{"compound": "SiO₂-La₂O₃-SrO glass (molar ratio 69.2:25.8:5)", "method": "ML-HSE06", "remark": "a learned potential made the glass", "predicted bandgap with tail states [eV]": 5.7}
{"compound": "amorphous Si97Mg3 oxide", "method": "ML-r2SCAN", "remark": "a learned potential made the glass", "predicted bandgap with tail states [eV]": 5.1}
{"compound": "Te₆₈Si₁₈Sb₁₄ glass", "method": "ML-HSE06", "remark": "a learned potential made the glass", "predicted band gap excluding tail states [eV]": 1.5}
{"compound": "GeO₂-SrO glass (molar ratio 92:8)", "method": "ML-HSE06", "remark": "a learned potential made the glass", "predicted bandgap with tail states [eV]": 4.6}
{"compound": "amorphous Ge21Si17Se52S10", "method": "ML-HSE06", "remark": "a learned potential made the glass", "predicted band gap excluding tail states [eV]": 2.5}
{"compound": "Si₀.₅₃La₀.₄₇O₁.₄₉N₀.₁₈ glass", "method": "ML-r2SCAN", "remark": "a learned potential made the glass", "predicted bandgap with tail states [eV]": 3.8}
{"compound": "Al₀.₆Si₀.₄O₀.₉₆N₀.₄₉ glass", "method": "ML-HSE06", "remark": "a learned potential made the glass", "predicted bandgap with tail states [eV]": 4.3}
{"compound": "amorphous Y52Al31Si12Ti5 oxide", "method": "ML-r2SCAN", "remark": "a learned potential made the glass", "predicted bandgap with tail states [eV]": 3.8}